Values estimated by a neural network for known or invented materials.

[ML-DFT-r2SCAN] La2AsN (P2/c), neutral V_La center, La-rich: net magnetic moment change Δμ = 0.99 Bohr magnetons
[ML-DFT-r2SCAN] Ca3Au2Pb3 (P-62m): K = 48 GPa
[ML-r2SCAN+rVV10] Sr2TlSbTe5 (Cmc21): estimated dE_g^dir/d ln V = 0.46 eV
[ML-DFT-r2SCAN] LaIn3N4 (Pm), at 300 K: median lifetime of the phonons responsible for heat conduction = 26.7 ps
[ML-r2SCAN+rVV10] In2GaAlAs4 (R3m): highest zone-centre LO frequency = 358 cm^-1
[ML-DFT-r2SCAN] La3Ag4Al4 (I-43m): imaginary part of the relative permittivity at 633 nm = 20.2
[ML-DFT-r2SCAN] La2Mn6Zn3Pd17Pt24 (Cmc21): elastic constant C66 = 74.4 GPa
[ML-DFT-HSE06] orthorhombic strontium hafnium oxide (Pnma), (010) slab, from the bulk band edges: conduction band minimum below the vacuum level = 0.09 eV